{"formula": "P4N4F8(100) slab", "sg": "P2_1/c, No. 14", "xc": "ML-r2SCAN", "predicted surface bandgap Eg [eV]": 6.45}